Values estimated by a neural network

At the ML-r2SCAN+rVV10 level, MgTeO₄ (C2/m) (T/K = 300) shows an isotopically pure lattice thermal conductivity of 14 W/(m K). At the ML-DFT (r2SCAN) level, Ra₆Mg₃Si₁₁P₁₈ (Fm3̄m) (T/K = 300) shows an isotopically pure lattice thermal conductivity of 1.5 W/(m K). According to ML-r2SCAN+rVV10, ordered Ba₀.₅Ca₀.₅Se (P4/nmm) has a mean lattice thermal conductivity with one isotope of each element at 300 K by the Boltzmann equation in r2SCAN of 5 W/(m K). According to ML-r2SCAN+rVV10, LiAlSe₂ (I4̄2d) has a mean lattice thermal conductivity with one isotope of each element at 300 K by the Boltzmann equation in r2SCAN of 13 W/(m K). At the ML-r2SCAN+rVV10 level, CuZnPS₄ (I4̄) shows a mean lattice thermal conductivity with one isotope of each element at 300 K by the Boltzmann equation in r2SCAN of 6 W/(m K). At the ML-DFT (r2SCAN) level, Ag₂FeSiS₄ (I4̄2m) (T/K = 300) shows an isotopically pure lattice thermal conductivity of 1.3 W/(m K). At the ML-DFT (r2SCAN) level, NaAgHfF6 (P-31c) (at 300 K) shows an isotopically pure lattice thermal conductivity of 0.9 W/(m K). According to ML-r2SCAN+rVV10, MgAl₄As₄Te (P2₁) (temperature: 300) has a mean lattice thermal conductivity with one isotope of each element at 300 K by the Boltzmann equation in r2SCAN of 21 W/(m K).